{"formula": "amorphous P74La13B13 oxide", "xc": "ML-r2SCAN with HSE06's shift", "remark": "a learned potential made the glass; this method failed a lab check", "estimated band gap energy by the Tauc method [eV]": 7.01}
{"formula": "melt-quenched amorphous tin-niobium-tantalum-tellurium (24 at.% Sn, 11 at.% Nb, 8 at.% Ta and 57 at.% Te)", "xc": "ML-r2SCAN with HSE06's shift", "remark": "a learned potential made the glass; this method failed a lab check", "estimated band gap energy by the Tauc method [eV]": 0.83}
{"formula": "amorphous Sb39Ge19Te42", "xc": "ML-r2SCAN with HSE06's shift", "remark": "a learned potential made the glass; this method failed a lab check", "estimated band gap energy by the Tauc method [eV]": 0.38}
{"formula": "melt-quenched amorphous silver-antimony-tellurium (29 at.% Ag, 6 at.% Sb and 65 at.% Te)", "xc": "ML-r2SCAN with HSE06's shift", "remark": "a learned potential made the glass; this method failed a lab check", "estimated band gap energy by the Tauc method [eV]": 0.39}
{"formula": "amorphous Ge55Te45", "xc": "ML-r2SCAN with HSE06's shift", "remark": "a learned potential made the glass; this method failed a lab check", "estimated band gap energy by the Tauc method [eV]": 0.33}
{"formula": "amorphous Y42Zr33Hf25 oxide", "xc": "ML-r2SCAN with HSE06's shift", "remark": "a learned potential made the glass; this method failed a lab check", "estimated band gap energy by the Tauc method [eV]": 5.29}
{"formula": "melt-quenched amorphous Hf23.2Zr7.1Al5.4O55.3N9", "xc": "ML-r2SCAN with HSE06's shift", "remark": "a learned potential made the glass; this method failed a lab check", "estimated band gap energy by the Tauc method [eV]": 4.11}
{"formula": "melt-quenched amorphous hafnium-germanium-selenium (55 at.% Hf, 27 at.% Ge and 18 at.% Se)", "xc": "ML-r2SCAN with HSE06's shift", "remark": "a learned potential made the glass; this method failed a lab check", "estimated band gap energy by the Tauc method [eV]": 2.58}
{"formula": "amorphous Ni49Zn39P12 oxide", "xc": "ML-r2SCAN with HSE06's shift", "remark": "a learned potential made the glass; this method failed a lab check", "estimated band gap energy by the Tauc method [eV]": 3.58}
{"formula": "amorphous B94Mg6 oxide", "xc": "ML-r2SCAN with HSE06's shift", "remark": "a learned potential made the glass; this method failed a lab check", "estimated band gap energy by the Tauc method [eV]": 7.81}
{"formula": "melt-quenched amorphous Ca18.1Y16.9P6.2O58.8", "xc": "ML-r2SCAN with HSE06's shift", "remark": "a learned potential made the glass; this method failed a lab check", "estimated band gap energy by the Tauc method [eV]": 5.29}
{"formula": "melt-quenched amorphous germanium-arsenic-selenium (49 at.% Ge, 17 at.% As and 34 at.% Se)", "xc": "ML-r2SCAN with HSE06's shift", "remark": "a learned potential made the glass; this method failed a lab check", "estimated band gap energy by the Tauc method [eV]": 0.63}
{"formula": "melt-quenched amorphous Si24.9Ge11Y1.9O37.3N24.9", "xc": "ML-r2SCAN with HSE06's shift", "remark": "a learned potential made the glass; this method failed a lab check", "estimated band gap energy by the Tauc method [eV]": 4.42}
{"formula": "melt-quenched amorphous Zn20.3Ga12.3W7.2O60.2", "xc": "ML-r2SCAN with HSE06's shift", "remark": "a learned potential made the glass; this method failed a lab check", "estimated band gap energy by the Tauc method [eV]": 3.79}
{"formula": "amorphous Si85Ti8Al7 oxide", "xc": "ML-r2SCAN with HSE06's shift", "remark": "a learned potential made the glass; this method failed a lab check", "estimated band gap energy by the Tauc method [eV]": 4.92}
{"formula": "melt-quenched amorphous Ta16.8Hf9.8Zr4O69.5", "xc": "ML-r2SCAN with HSE06's shift", "remark": "a learned potential made the glass; this method failed a lab check", "estimated band gap energy by the Tauc method [eV]": 4.79}
{"formula": "melt-quenched amorphous germanium-silicon-tellurium (16 at.% Ge, 67 at.% Si and 17 at.% Te)", "xc": "ML-r2SCAN with HSE06's shift", "remark": "a learned potential made the glass; this method failed a lab check", "estimated band gap energy by the Tauc method [eV]": 0.91}
{"formula": "melt-quenched amorphous germanium-arsenic-antimony-tellurium (36 at.% Ge, 12 at.% As, 12 at.% Sb and 40 at.% Te)", "xc": "ML-r2SCAN with HSE06's shift", "remark": "a learned potential made the glass; this method failed a lab check", "estimated band gap energy by the Tauc method [eV]": 0.40}
{"formula": "melt-quenched amorphous indium-germanium-tellurium-selenium (18 at.% In, 41 at.% Ge, 19 at.% Te and 22 at.% Se)", "xc": "ML-r2SCAN with HSE06's shift", "remark": "a learned potential made the glass; this method failed a lab check", "estimated band gap energy by the Tauc method [eV]": 0.37}
{"formula": "amorphous Sb55S31Te14", "xc": "ML-r2SCAN with HSE06's shift", "remark": "a learned potential made the glass; this method failed a lab check", "estimated band gap energy by the Tauc method [eV]": 0.61}
{"formula": "melt-quenched amorphous La17.8Nb15.8O66.3", "xc": "ML-r2SCAN with HSE06's shift", "remark": "a learned potential made the glass; this method failed a lab check", "estimated band gap energy by the Tauc method [eV]": 4.67}
{"formula": "melt-quenched amorphous germanium-arsenic-tellurium-sulfur (15 at.% Ge, 70 at.% As, 2 at.% Te and 13 at.% S)", "xc": "ML-r2SCAN with HSE06's shift", "remark": "a learned potential made the glass; this method failed a lab check", "estimated band gap energy by the Tauc method [eV]": 0.83}
{"formula": "melt-quenched amorphous Si25.3K16.1O58.6", "xc": "ML-r2SCAN with HSE06's shift", "remark": "a learned potential made the glass; this method failed a lab check", "estimated band gap energy by the Tauc method [eV]": 5.82}
{"formula": "melt-quenched amorphous tin-arsenic-tellurium (45 at.% Sn, 4 at.% As and 51 at.% Te)", "xc": "ML-r2SCAN with HSE06's shift", "remark": "a learned potential made the glass; this method failed a lab check", "estimated band gap energy by the Tauc method [eV]": 0.42}
{"formula": "melt-quenched amorphous Si14B9.7Zr6.1Al6.1O64", "xc": "ML-r2SCAN with HSE06's shift", "remark": "a learned potential made the glass; this method failed a lab check", "estimated band gap energy by the Tauc method [eV]": 5.87}
{"formula": "melt-quenched amorphous Bi15.8Zr15.5Ti4.7O64", "xc": "ML-r2SCAN with HSE06's shift", "remark": "a learned potential made the glass; this method failed a lab check", "estimated band gap energy by the Tauc method [eV]": 3.66}
{"formula": "melt-quenched amorphous Hf19.3Al9.7La5Sr4.6O53.4N8", "xc": "ML-r2SCAN with HSE06's shift", "remark": "a learned potential made the glass; this method failed a lab check", "estimated band gap energy by the Tauc method [eV]": 4.35}
{"formula": "amorphous Hf70Zr20Si10 oxynitride with 26% N", "xc": "ML-r2SCAN with HSE06's shift", "remark": "a learned potential made the glass; this method failed a lab check", "estimated band gap energy by the Tauc method [eV]": 3.76}
{"formula": "melt-quenched amorphous Zn46.9Al2.5O50.6", "xc": "ML-r2SCAN with HSE06's shift", "remark": "a learned potential made the glass; this method failed a lab check", "estimated band gap energy by the Tauc method [eV]": 2.21}
{"formula": "melt-quenched amorphous Al24Y9.5Ta4.6O61.8", "xc": "ML-r2SCAN with HSE06's shift", "remark": "a learned potential made the glass; this method failed a lab check", "estimated band gap energy by the Tauc method [eV]": 5.33}
{"formula": "melt-quenched amorphous Pb41.5Si5.7O52.8", "xc": "ML-r2SCAN with HSE06's shift", "remark": "a learned potential made the glass; this method failed a lab check", "estimated band gap energy by the Tauc method [eV]": 2.84}
{"formula": "melt-quenched amorphous IGTO (Ga:Sn:In = 44:39:17)", "xc": "ML-r2SCAN with HSE06's shift", "remark": "a learned potential made the glass; this method failed a lab check", "estimated band gap energy by the Tauc method [eV]": 2.49}